According to ML-r2SCAN+rVV10, a zinc aluminum selenide(011) slab (Imma, orthorhombic) (from the bulk band edges) has an ionisation energy of 5.81 eV. According to ML-r²SCAN, the (12-32) surface of ScIn(FeO3)2 (R-3) (from the bulk band edges) has an ionisation energy of 6.48 eV. According to ML-HSE, the (210) surface of CaMgO2 (Pmn21) (from the bulk band edges) has an ionisation energy of 5.31 eV. According to ML-HSE, a NiGeLa₂O₆(111) slab (P2₁/c, monoclinic) (from the bulk band edges) has an ionisation energy of 6.84 eV. According to ML-r2SCAN+rVV10, an ordered Ca₄BeTe₂.₅Se₂.₅(011) slab (P1̄, triclinic) (from the bulk band edges) has an ionisation energy of 4.92 eV. At the ML-HSE level, a B₂CSe(110) slab (I4̄2d, tetragonal) (from the bulk band edges) shows an ionisation energy of 5.45 eV. According to ML-r²SCAN, a SrHf(PO₄)₂(001) slab (C2/m, monoclinic) (from the bulk band edges) has an ionisation energy of 4.94 eV. At the ML-r²SCAN level, the (110) surface of Ca24Th3SiTe24O8 (Fm-3m) (from the bulk band edges) shows an ionisation energy of 4.68 eV. At the ML-r²SCAN level, a Ga₂AlSbSe₃(101̄) slab (Cm, monoclinic) (from the bulk band edges) shows an ionisation energy of 5.28 eV. According to ML-HSE, a C₉H₁₄N₂O₇(100) slab (P2₁, monoclinic) (from the bulk band edges) has an ionisation energy of 6.88 eV. At the ML-r²SCAN level, an ordered In₀.₅Al₀.₅N(001) slab (I4̄2d, tetragonal) (from the bulk band edges) shows an ionisation energy of 5.54 eV. According to ML-HSE, a PoPtIF₃(010) slab (C2/c, monoclinic) (from the bulk band edges) has an ionisation energy of 6.34 eV. At the ML-r2SCAN+U level, a CsCrAs₂O₇(001) slab (P2₁/c, monoclinic) (from the bulk band edges) shows an ionisation energy of 6.63 eV. At the ML-r2SCAN+U level, the (110) face of Ba₂CuWO₆ (barium copper tungsten oxide) (Cmc2₁, orthorhombic) (from the bulk band edges) shows an ionisation energy of 4.50 eV. According to ML-r²SCAN, a Na₂ZnC₆O₁₁(100) slab (C2/c, monoclinic) (from the bulk band edges) has an ionisation energy of 6.92 eV. At the ML-HSE level, an As₁₆S₁₇(010) slab (P1, triclinic) (from the bulk band edges) shows an ionisation energy of 6.15 eV. According to ML-HSE, the (31̄2̄4) face of FeInF₆ (iron indium fluoride) (R3̄, rhombohedral) (from the bulk band edges) has an ionisation energy of 11.87 eV. At the ML-HSE level, a Ga₄BiSb₃Ru₈O₂₄(010) slab (P1̄, triclinic) (from the bulk band edges) shows an ionisation energy of 5.08 eV. At the ML-r2SCAN+rVV10 level, an olivine-type Mg₂SiSe₄(013) slab (from the bulk band edges) shows an ionisation energy of 6.29 eV. At the ML-r2SCAN+U level, a Ca₃SiO₄F₂(100) slab (Pnma, orthorhombic) (from the bulk band edges) shows an ionisation energy of 5.67 eV. At the ML-HSE level, the (100) surface of BiPO4 (I41/amd) (from the bulk band edges) shows an ionisation energy of 8.51 eV. According to ML-HSE, a CaBiO(CO₃)F(100) slab (Pcca, orthorhombic) (from the bulk band edges) has an ionisation energy of 7.44 eV. According to ML-r2SCAN+rVV10, the (100) surface of Sr5Sn2As6 (Pbam) (from the bulk band edges) has an ionisation energy of 2.96 eV. At the ML-r2SCAN+rVV10 level, an As₄Sb₂S₉(111̄) slab (C2/c, monoclinic) (from the bulk band edges) shows an ionisation energy of 5.82 eV.